SrFe3(CO3)4 [R3] | ML-r2SCAN+U and HSE06 | static dielectric constant κ: 9.8
Si5Ge10Te18 [No. 15] | ML-r2SCAN+rVV10 | static dielectric constant κ: 46.8
Ca2InO3Cl [No. 129] | ML-DFT (r2SCAN) | static dielectric constant κ: 17.8
BaCe2Te4 [No. 55] | ML-r2SCAN and r2SCAN+rVV10 | static dielectric constant κ: 16.2
NaBiTe2 [No. 227] | ML-DFT (r2SCAN) | static dielectric constant κ: 51.0
SrCaMnSnO5 [No. 5] | ML-r2SCAN+U and HSE06 | static dielectric constant κ: 16.4
Mn11O12 [No. 13] | ML-r2SCAN+U and HSE06 | static dielectric constant κ: 16.5
Sr5Ta4O15 [No. 165] | ML-DFT (r2SCAN) | static dielectric constant κ: 41.2
Zn4MnSe5 [No. 82] | ML-r2SCAN+rVV10, with HSE06's ε∞ | static dielectric constant κ: 8.8
Rb2WO4 [No. 62] | ML-DFT (r2SCAN) | static dielectric constant κ: 6.35
Rb3Zr2I7 [No. 38] | ML-r2SCAN and r2SCAN+rVV10 | static dielectric constant κ: 9.6
AcScMoO6 [No. 149] | ML-r2SCANh | static dielectric constant κ: 33.0
Cd3O(OH)4 [P-3m1] | ML-r2SCAN+D4 | static dielectric constant κ: 9.1
MgMoO3F2 [Cmcm] | ML-r2SCAN+U and HSE06 | static dielectric constant κ: 8.3
Mn4Te2PPt6S3O24 [No. 6] | ML-r2SCAN+U and HSE06 | static dielectric constant κ: 9.5
SrCd2Cl6 [No. 3] | ML-r2SCAN and r2SCAN+rVV10 | static dielectric constant κ: 7.9
NaInO2 [P63/mmc] | ML-r2SCANh | static dielectric constant κ: 9.3
Ac3LaNd3SmO12 [No. 167] | ML-PBEsol+U | static dielectric constant κ: 26.2
K6CoO4 [No. 186] | ML-r2SCAN+rVV10 and HSE06 | static dielectric constant κ: 8.1
V4HgBr4Cl6 [No. 164] | ML-r2SCAN+U+rVV10 and PBEsol+U | static dielectric constant κ: 5.71
cubic perovskite RbCaBr3 | ML-r2SCAN and r2SCAN+rVV10 | static dielectric constant κ: 11.9
KLi3SiS4 [No. 2] | ML-DFT (r2SCAN) | static dielectric constant κ: 8.2
Ag16BiB15O32 [No. 1] | ML-DFT (r2SCAN) | static dielectric constant κ: 8.5
Sr2ZrSnGe2O10 [No. 14] | ML-hybrid DFT (HSE06) | static dielectric constant κ: 13.3
Cs2FeH4F10 [No. 14] | ML-r2SCAN+U and HSE06 | static dielectric constant κ: 5.69
K4Co3F12 [No. 12] | ML-r2SCAN+U and HSE06 | static dielectric constant κ: 7.7
CoC6O2N6H8 [No. 12] | ML-DFT (r2SCAN) | static dielectric constant κ: 4.15
Sr2ZrSiO6 [No. 148] | ML-DFT (r2SCAN) | static dielectric constant κ: 25.5
zero-dimensional perovskite Cs4SnBr6 | ML-r2SCAN and r2SCAN+rVV10 | static dielectric constant κ: 7.9
CaHf2O5 [No. 63] | ML-DFT (r2SCAN) | static dielectric constant κ: 12.2
CaP2O6 [No. 162] | ML-DFT (r2SCAN) | static dielectric constant κ: 8.9
Zn2Fe(PSe4)2 [No. 2] | ML-r2SCAN+U and HSE06 | static dielectric constant κ: 8.8